## InAlN2 (Pmc21), C on N's site
ML-HSE06 hybrid DFT results
remark: further charges may be stable
(0/-1) level relative to the valence band maximum: 1.14 eV

## TiPt3 on Ga2AsP(110)
ML-r2SCAN meta-GGA results
specific interface energy γi: 0.69 J m⁻²

## CuAu(101)–Nb2O5(111) interface
ML-r2SCAN+rVV10 with HSE06 band edges results
Schottky barrier height for electrons: 0.66 eV

## junction between BaxPb1−xTiO3 (x = 0.5) and SrxPb1−xSnO3 (x = 0.5), (001) orientation, at the in-plane lattice constant of KTaO3
an ML model of a dielectric-dependent hybrid+SOC results
remark: this method failed a lab check
electron barrier from Ba0.5Pb0.5TiO3 into Sr0.5Pb0.5SnO3: 0.50 eV

## Bi4Al2Ba3 (No. 15), Pb_Bi, in the growth that favours it most
ML-r2SCAN+rVV10 with HSE06 band edges results
remark: further charges may be stable
defect formation enthalpy with the Fermi energy at midgap: 0.44 eV

## Ga3AlLa8N12 (No. 1)
ML-HSE06 hybrid DFT results
high-frequency dielectric constant: 6.82

## TaBa2N3 (No. 15)
ML-r2SCAN meta-GGA results
average linear thermal expansivity at T = 300 K: 10.3 ppm/°C

## NbCa7C2N9 (No. 11), (001) facet, from the bulk band edges
ML-r2SCAN meta-GGA results
valence band maximum below the vacuum level: 2.72 eV

## silver indium sulfide (No. 122), H_i
ML-HSE06 hybrid DFT results
remark: further charges may be stable
(+1/0) level relative to the valence band maximum: 1.47 eV

## SrBiBr (P21/m)
ML-r2SCAN+rVV10 results
bulk modulus B0: 30.6 GPa

## Na2SO4·H2O (No. 4)
ML-r2SCAN meta-GGA results
high-frequency dielectric constant: 2.17

## Ge2CrTe4 (P-3m1), (0001) surface
ML-r2SCAN+rVV10 results
surface energy σ: 0.16 J m⁻²

## Sn24.6Al4.6In3.9Zn2.5O64.4 glass
ML-r2SCAN meta-GGA results
remark: a learned potential made the glass
static relative permittivity: 14.2

## Li2W2O5 (P21/c)
ML-r2SCAN+rVV10 results
remark: without LO-TO splitting
highest optical phonon frequency at Γ: 767 cm-1

## CdK2Br2F2 (No. 139)
ML-r2SCAN+rVV10 results
mh*: 2.58 m₀

## Ti4ON4 (No. 87), (130) facet
ML-r2SCAN meta-GGA results
work function: 3.22 eV

## SnCeLi (No. 186)
ML-r2SCAN meta-GGA results
rigidity modulus: 36.5 GPa

## Ru4Zr3HfO16 (No. 15), at 300 K
ML-r2SCAN+U+rVV10 results
isotopically pure lattice thermal conductivity: 7.1 W/m·K

## Al5Zr5As6Se2 (No. 127)
ML-r2SCAN meta-GGA results
ΔHf: -0.88 eV atom⁻¹

## Hg2Rb2O3 (No. 166)
ML-HSE06 hybrid DFT results
predicted Eg: 2.88 eV

## Th2Ag2N2TeSe (No. 129)
ML-r2SCAN meta-GGA results
bulk modulus B0: 81 GPa

## amorphous SiO2/HfO2 stack with an oxide layer whose cations are 50% beryllium and 50% phosphorus at a combined areal density of 3.6×10¹⁴ cm⁻²
ML-r2SCAN meta-GGA results
remark: a learned potential made the glass; this method failed a lab check; the HfO2 is largely crystalline
change in threshold voltage: -0.133 V

## CuPd(110)–KBr(001) interface
ML-r2SCAN+rVV10 with HSE06 band edges results
Schottky barrier height for electrons: 2.36 eV

## Tb5O4(TeO3)2Br3 (C2/m), Br migration by the vacancy mechanism, charge: -1, path: the easiest
ML-HSE06 on a learned potential's paths results
migration energy barrier: 0.91 eV